According to ML-r²SCAN+rVV10, CBr4AgClN2S (Pm) has an energy of cohesion of 3.13 eV atom⁻¹.
According to ML-r2SCAN meta-GGA, Ca2La6Cu7Si3 (P4/nmm) has an energy of cohesion of 4.22 eV atom⁻¹.
At the ML-r2SCAN meta-GGA level, Zr2TiMo5N3 (P4/mmm) shows an energy of cohesion of 6.29 eV atom⁻¹.
At the ML-r2SCAN meta-GGA level, BaNi2P8 (Imm2) shows an energy of cohesion of 3.96 eV atom⁻¹.
According to ML-r2SCAN meta-GGA, Lu4GaSi3 (Pmm2) has an energy of cohesion of 5.13 eV atom⁻¹.
At the ML-r2SCAN meta-GGA level, K3TeO3F3 (R3) shows an energy of cohesion of 3.74 eV atom⁻¹.
At the ML-r2SCAN meta-GGA level, Sr4Zn7Cu9Sb3 (P-1) shows an energy of cohesion of 2.86 eV atom⁻¹.
At the ML-r2SCAN meta-GGA level, Ti19ZnGa9RhAu3 (I4/mmm) shows an energy of cohesion of 4.46 eV atom⁻¹.
According to ML-r2SCAN meta-GGA, Mn2CoRh2 (P-6) has an energy of cohesion of 4.62 eV atom⁻¹.
According to ML-r2SCAN meta-GGA, Pr3Mg7Al14Pt11 (P4mm) has an energy of cohesion of 4.85 eV atom⁻¹.
At the ML-r²SCAN+rVV10 level, Cs2Zn3Sn2O6 (I4) shows an energy of cohesion of 3.94 eV atom⁻¹.
According to ML-r2SCAN meta-GGA, Y5Zn2Al (I4/mcm) has an energy of cohesion of 3.68 eV atom⁻¹.